ML-r2SCAN+rVV10 gives a (100) slab of I3PbPr3 (I4132) a surface formation energy of 0.45 J m-2.
ML-r²SCAN predicts that dilute-limit Ru incorporation in body-centered cubic Mo has an impurity solution energy relative to its pure element of 0.60 eV.
ML-HSE06 predicts that Cr2MgO8Pb (P-3m1) has an estimated electronic band gap of 3.60 eV.
ML-r2SCAN with HSE06 band edges predicts that a vacancy on the molybdenum sublattice (V_Mo) in Mo4O17Sb2 (P-1) (remark: further charges may be stable) has a (+1/0) defect level above the top of the valence band of 1.67 eV.
ML-r2SCAN+rVV10 predicts that NaVCl6 (2L) (remark: this method failed a lab check) has a work of separation W_sep of 0.236 J m-2.
ML-HSE06 gives Y2GeTe (Cmcm) a heat of formation of -1.33 eV per atom.
ML-r2SCAN+rVV10 gives the (101) surface of KLiMg2Sc2Zn2S8 (C2/c) an ionization potential (IP) of 5.38 eV.
ML-r²SCAN predicts that Al2Mo11N13Sc3 (P4/nmm) has an estimated electronic band gap of 0.00 eV.